Machine-learning estimates for possibly hypothetical materials (not calculations):

| formula | space group | functional | εs |
|---|---|---|---|
| samarium lutetium fluoride SmLuF6 | Fm-3m, no. 225 | ML-r2SCAN0 | 5.32 |
| Ba2Cu2TeO | Cm | ML-r2SCAN | 15.9 |
| zinc indium tin fluoride ZnInSnF4 | I4/mmm, no. 139 | ML-r2SCAN | 48.6 |
| NaTi2V2AgO10 | C2/c, no. 15 | ML-r2SCAN | 26.2 |